ML estimates for possibly hypothetical materials (not first-principles results).

At the ML-HSE06+SOC level, the Hg$_{0.0625}$Cd$_{0.0625}$Mg$_{0.875}$S/ZnSTe (Te content 93.75%) heterojunction (substrate: Ge(001)) (remark: this method failed a lab check) shows a ΔE$_{c}$ (second layer relative to the first layer) of 0.5 eV. At the ML-HSE06+SOC level, the Al$_{0.5}$Ga$_{0.5}$As$_{0.0625}$Sb$_{0.9375}$/In$_{0.875}$Ga$_{0.125}$As$_{0.8125}$Sb$_{0.1875}$ heterojunction (substrate: AlAs$_{0.0625}$Sb$_{0.9375}$(001)) (remark: this method failed a lab check) shows a ΔE$_{c}$ (second layer relative to the first layer) of -1.2 eV. According to ML-HSE06+SOC, In0.375Ga0.625N/In0.375Al0.625N on Al0.1875Ga0.8125N(0001) (remark: this method failed a lab check) has a ΔE$_{c}$ (second layer relative to the first layer) of 0.6 eV. According to ML-HSE06+SOC, the In$_{0.5}$Ga$_{0.5}$As$_{0.0625}$Sb$_{0.9375}$/InGaSb (In content 50%) heterojunction (substrate: InAs(001)) (remark: this method failed a lab check) has a ΔE$_{c}$ (second layer relative to the first layer) of 0.1 eV.